Cu6Cd6ScSr2 (C2/m)
functional: ML-r2SCAN
formation energy: -0.13 eV/atom

Co3Al6Sc3Sr6N16 (F222)
functional: ML-r2SCAN+rVV10
formation energy: -1.24 eV/atom

SnC (tin monocarbide) (P-43n)
functional: ML-r2SCAN
formation energy: 0.26 eV/atom

In2SrSi6ON10 (P4bm)
functional: ML-r2SCAN
formation energy: -1.22 eV/atom